To the reader: each result here is what a machine-learned model estimates the named functional would give, not a calculation or measurement. Some random noise has been added.

Turning to the first-neighbour pair formed by an extra Mn atom between lattice sites and interstitial Sc in bixbyite Sc2O3, the ML-estimated HSE06 neutral binding energy (referenced to the two isolated neutral defects, positive if pairing is favoured) amounts to -0.31 eV.
According to ML-estimated r2SCAN+rVV10, the relaxed work of adhesion for TaN(110) (rock salt structure) coated with K(110), with 12.2 atoms of C per square nanometre at the boundary (remark: this method has passed no lab check, and failed one on pairs that react) equals about 1.7 J/m2.
Modelling substitutional Zn on the Si site located at the SiGe(110)/CoSi boundary (remark: an idealized interface) with ML-estimated r2SCAN, one finds that the segregation energy (dopant energy at the best interface site minus that inside the semiconductor) is about -0.5 eV.
Next is Mg at a site normally held by B with one Cr atom in place of a host B atom as its nearest neighbour in cubic BN, where ML-estimated HSE06 puts the pair dissociation energy (energy needed to split the neutral pair into isolated neutral defects) at about 0.6 eV.
Using ML-estimated r2SCAN, we find that the segregation energy (best interface site versus semiconductor bulk, negative values favour pile-up) for an extra Zr atom between lattice sites at the interface that Si(111) forms with K (bcc) (remark: an idealized interface) is -1.6 eV.
Question: For one Ta atom in an interstitial position at the buried interface of W (bcc)-covered Ge(111) (remark: an idealized interface), what is the segregation energy (dopant energy at the best interface site minus that inside the semiconductor) in ML-estimated r2SCAN? Answer: -3.8 eV.
Note on an extra Nb atom between lattice sites at the junction of PdGa and Si(111) (remark: an idealized interface): segregation energy with ML-estimated r2SCAN is -1.79 eV.
Q: What is the ML-estimated r2SCAN segregation energy (best interface site versus semiconductor bulk, negative values favour pile-up) for Sn at a site normally held by Si at the NiSi/SiGe(001) interface (remark: an idealized interface)? A: -0.60 eV.
For a complex of interstitial Cr and Y at a site normally held by Si at nearest-neighbour separation in β-Si3N4, the neutral binding energy (referenced to the two isolated neutral defects, positive if pairing is favoured) at the ML-estimated HSE06 level of theory is 4.63 eV.
Entry for Ag(111) on Ta-ended TaN(0001) (tungsten carbide structure) with 9.6e14 N atoms per square centimetre between them (remark: this method has passed no lab check, and failed one on pairs that react): ML-estimated r2SCAN+rVV10 relaxed work of separation (cost per unit area of detaching the film, with the impurity on the more favourable face) = 1.2 J/m².
In this work, the interfacial work of separation (both surfaces relaxed, impurity retained by the one that binds it more strongly) for the W(110)/rock salt-type HfC(001) boundary decorated with 7.0 S atoms per square nanometre (remark: this method has passed no lab check, and failed one on pairs that react) at the ML-estimated r2SCAN+rVV10 level is 0.8 J/m².
Property: binding energy (energy released when two neutral defects form a neutral pair); system: interstitial Ag and a single S interstitial on neighbouring sites in GaN; ML-estimated HSE06 value: 2.3 eV.
The ML-estimated r2SCAN number for the segregation energy (final minus initial energy as the dopant leaves the semiconductor interior for the best interface site) of Cr at an interstitial site at the interface of Ta2Si on Si(001) (remark: an idealized interface) is about -2.73 eV.
The table lists the ML-estimated r2SCAN energy of segregation (dopant at the optimal interface site minus dopant in the semiconductor) for Bi on the Si sublattice at the interface of Si(111) with an overlayer of Cu (remark: an idealized interface) as -1.0 eV.
